Surrogate-model predictions

- diamond-cubic Ge (Fd-3m), complex of Cr substituting for Ge and Y on the Ge site: ML-HSE06 association energy for Cr_Ge(0) + Y_Ge(-1) + h⁺ → Cr_Ge–Y_Ge(0) 0.29 eV